Predictions of a model fitted to DFT for real and hypothetical materials (not calculations).

With ML-r2SCAN+rVV10, we obtain for C₁₈H₁₂NiN₂S₂ (P2₁/c, no. 14) a hole effective mass of 6.9 m₀.

With ML-r2SCAN+rVV10, we obtain for LuSc₇Si₈O₂₈ (P1̄, no. 2) a hole effective mass of 7.5 m₀.

Calculations on Y3Cd2S7 (Pm) with ML-r2SCAN+rVV10 yield a hole effective mass of 1.57 m₀.

With ML-r2SCAN, we obtain for FrHB₂P₂O₉ (P2₁/c, no. 14) a hole effective mass of 14.8 m₀.

Calculations on HfZr₂H₁₂N₁₈ (P1, no. 1) with ML-r2SCAN+rVV10 yield a hole effective mass of 4.9 m₀.

With ML-r2SCAN+rVV10, we obtain for AuC₅O₃NH₄S (C2, no. 5) a hole effective mass of 2.68 m₀.

Calculations on K₂PS₅ (P1̄, no. 2) with ML-r2SCAN yield a hole effective mass of 2.64 m₀.

Calculations on C30H28CuN8O6S2 (P-1) with ML-r2SCAN+rVV10 yield a hole effective mass of 17.1 m₀.

Calculations on Ga₃Te₃I (Pnma, no. 62) with ML-r2SCAN+rVV10 yield a hole effective mass of 0.96 m₀.

With ML-r2SCAN, we obtain for Pb₇PdTi₁₆O₄₀ (Amm2, no. 38) a hole effective mass of 7.3 m₀.

Calculations on C₄H₁₆Mg₂O₁₅S (C2/c, no. 15) with ML-r2SCAN+rVV10 yield a hole effective mass of 19.6 m₀.

Calculations on MgAg₂SO (P2₁, no. 4) with ML-r2SCAN yield a hole effective mass of 0.94 m₀.